Calculated results with some random noise added

Crystal & Symmetry & Case & Theory & Remark & Result \\
\hline
cubic gallium(III) arsenide & F-43m, cubic & interstitial Cl (Cl_i) diffusion, zinc-blende, charge state +1 & approximate r2SCAN & - & migration barrier (in all three dimensions) 0.89 eV \\
monoclinic hafnia & P21/c, monoclinic & interstitial Br (Br_i) diffusion, monoclinic, charge state -1 & approximate r2SCAN & The r2SCAN search in 240 sites also met a path whose top is at only about 1.2 eV & migration barrier (within the (1 0 0) plane) 1.65 eV \\
cubic gallium(III) phosphide & F-43m, cubic & vacancy-assisted diffusion of substitutional Ti on Ga sites, zinc-blende, charge state -2 & approximate r2SCAN & - & migration barrier (in all three dimensions) 2.27 eV \\
tetragonal zirconium orthosilicate & I41/amd, tetragonal & vacancy-assisted diffusion of substitutional C on O sites, zircon-type, charge state 0 & approximate r2SCAN & In r2SCAN a form with the empty site further from the guest, or the host further rearranged, lies up to 0.8 eV below the lowest compact form & migration barrier (along [1 0 0]) 1.43 eV \\
SiC & F-43m & O migration by the vacancy mechanism, 3C, on C's site, paired with a vacancy of C, charge +2 & approximate r2SCAN & - & migration barrier (in all three dimensions) 5.19 eV \\
CdTe & F-43m & Cl migration by the interstitial mechanism, zinc-blende, charge -1 & approximate r2SCAN & - & migration barrier (in all three dimensions) 0.77 eV \\
orthorhombic yttrium trifluoride & Pnma, orthorhombic & interstitial K (K_i) diffusion, orthorhombic, charge state +1 & approximate r2SCAN & - & migration barrier (along [0 1 0]) 0.84 eV \\
cubic tantalum metal & Im-3m, cubic & vacancy-assisted diffusion of substitutional Zn on Ta sites, bcc & approximate r2SCAN & - & migration barrier (in all three dimensions) 0.63 eV \\
cubic magnesia & Fm-3m, cubic & vacancy-assisted diffusion of substitutional Sc on Mg sites, rock-salt, charge state -1 & approximate HSE06 & - & migration barrier (in all three dimensions) 2.66 eV \\
trigonal germania & P3121, trigonal & interstitial Cu (Cu_i) diffusion, α-quartz, charge state +1 & approximate HSE06 & - & migration barrier (along [0 0 1]) 0.26 eV \\
SnO2 & P42/mnm & Sc migration by the vacancy mechanism, rutile, on Sn's site, paired with a vacancy of Sn, charge -5 & approximate HSE06 & r2SCAN's barrier changed by -0.33 eV from the smaller supercell to the larger, so it may not be converged in the cell's size; The guest and the vacancy have formal charges of one sign, so they may repel, and be kept together only by the definition & migration barrier (in all three dimensions) 2.25 eV \\
monoclinic zirconium dioxide & P21/c, monoclinic & interstitial Au (Au_i) diffusion, monoclinic, charge state -1 & approximate r2SCAN & The r2SCAN search in 96 sites also met a path whose top is at only about 1.3 eV & migration barrier (within the (1 0 0) plane) 2.23 eV \\
Ge & Fd-3m & S migration by the interstitial mechanism, diamond-cubic, charge 0 & approximate HSE06 & - & migration barrier (in all three dimensions) 1.43 eV \\
hexagonal tungsten disulphide & P63/mmc, hexagonal & interstitial Mo (Mo_i) diffusion, bulk 2H, charge state 0 & approximate r2SCAN & r2SCAN's barrier changed by -0.24 eV from the smaller supercell to the larger, so it may not be converged in the cell's size; In r2SCAN, at the lowest form or the saddle, the supercell's whole layers have slid past each other by 0.3 Å, which one atom in a real crystal can't cause, so the real barrier may differ & migration barrier (within the (0 0 1) plane) 0.49 eV \\
cubic calcium fluoride & Fm-3m, cubic & interstitial Hf (Hf_i) diffusion, fluorite-type, charge state +2, unpaired electrons: 2 & approximate r2SCAN & - & migration barrier (in all three dimensions) 2.96 eV \\
cubic carbon & Fd-3m, cubic & interstitial Sb (Sb_i) diffusion, diamond-cubic, charge state 0, unpaired electrons: 1 & approximate r2SCAN & - & migration barrier (in all three dimensions) 5.54 eV \\
cubic SiGe & F-43m, cubic & interstitial Co (Co_i) diffusion, ordered zinc-blende, charge state +1, unpaired electrons: 2 & approximate r2SCAN & - & migration barrier (in all three dimensions) 0.75 eV \\
cubic boron nitride & F-43m, cubic & interstitial Cu (Cu_i) diffusion, zinc-blende, charge state +1 & approximate r2SCAN & - & migration barrier (in all three dimensions) 0.83 eV \\
orthorhombic disilicon dinitride oxide & Cmc21, orthorhombic & interstitial Ni (Ni_i) diffusion, orthorhombic, charge state 0 & approximate HSE06 & - & migration barrier (along [0 0 1]) 0.15 eV \\
tetragonal stannous oxide & P4/nmm, tetragonal & vacancy-assisted diffusion of substitutional S on O sites, tetragonal, charge state 0 & approximate HSE06 & The lowest form's or the saddle's largest moves, in the smaller cell and then in HSE06, add up to over 0.8 Å, so HSE06's value is less sure & migration barrier (within the (0 0 1) plane) 1.28 eV \\
cubic zinc(II) selenide & F-43m, cubic & interstitial W (W_i) diffusion, zinc-blende, charge state +3, unpaired electrons: 3 & approximate r2SCAN & - & migration barrier (in all three dimensions) 1.38 eV \\
hexagonal tantalum mononitride & P-6m2, hexagonal & vacancy-assisted diffusion of substitutional Pt on Ta sites, WC-type & approximate r2SCAN & - & migration barrier (within the (0 0 1) plane) 3.51 eV \\
hexagonal gallium(III) nitride & P63mc, hexagonal & interstitial In (In_i) diffusion, wurtzite, charge state +1 & approximate r2SCAN & In r2SCAN a form with the displaced host atom further from the guest, or the host further rearranged, lies up to 0.2 eV below the lowest compact form & migration barrier (within the (0 0 1) plane) 1.69 eV \\
hexagonal zinc(II) oxide & P63mc, hexagonal & interstitial In (In_i) diffusion, wurtzite, charge state +3 & approximate r2SCAN & r2SCAN's barrier changed by +0.34 eV from the smaller supercell to the larger, so it may not be converged in the cell's size & migration barrier (within the (0 0 1) plane) 1.18 eV \\
La2O3 & P-3m1 & Al migration by the interstitial mechanism, hexagonal, charge +3 & approximate r2SCAN & The lowest form distorts the whole of the smaller supercell, so paths through it had only the larger one's lighter search; The lowest form's or the saddle's largest moves, in the smaller cell and then in HSE06, add up to over 0.8 Å, so HSE06's value is less sure & migration barrier (within the (0 0 1) plane) 0.98 eV \\
ZnS & F-43m & Cu migration by the vacancy mechanism, zinc-blende, on Zn's site, paired with a vacancy of Zn, charge -2, unpaired electrons: 1 & approximate HSE06 & - & migration barrier (in all three dimensions) 1.14 eV \\
cubic zinc telluride & F-43m, cubic & interstitial Cu (Cu_i) diffusion, zinc-blende, charge state +1 & approximate HSE06 & - & migration barrier (in all three dimensions) 0.02 eV \\
cubic aluminum arsenide & F-43m, cubic & interstitial Ru (Ru_i) diffusion, zinc-blende, charge state +2 & approximate HSE06 & At the highest saddle the closed shell isn't the lowest electronic state; If the spin changes on the way, to 2 unpaired electrons, the barrier in r2SCAN in the smaller cell could be as low as 2.23 eV; If the spin changes on the way, to 4 unpaired electrons, the barrier in r2SCAN could be as low as 2.14 eV; If the spin changes on the way, to 4 unpaired electrons, the barrier in HSE06 could be as low as 2.14 eV & migration barrier (in all three dimensions) 2.42 eV \\
cubic yttria & Ia-3, cubic & interstitial Ta (Ta_i) diffusion, bixbyite, charge state +5 & approximate r2SCAN & r2SCAN's barrier changed by -0.42 eV from the smaller supercell to the larger, so it may not be converged in the cell's size; In r2SCAN a form with the displaced host atom further from the guest, or the host further rearranged, lies up to 0.8 eV below the lowest compact form & migration barrier (in all three dimensions) 1.71 eV \\
cubic yttrium aluminum garnet & Ia-3d, cubic & interstitial Zr (Zr_i) diffusion, garnet, charge state +2 & approximate r2SCAN & At the highest saddle the closed shell isn't the lowest electronic state; If the spin changes on the way, to 2 unpaired electrons, the barrier in r2SCAN could be as low as 1.94 eV; If the spin changes on the way, to 2 unpaired electrons, the barrier in HSE06 could be as low as 2.12 eV & migration barrier (in all three dimensions) 1.86 eV \\
hexagonal titanium & P63/mmc, hexagonal & interstitial B (B_i) diffusion, hcp & approximate r2SCAN & - & migration barrier (within the (0 0 1) plane) 1.18 eV \\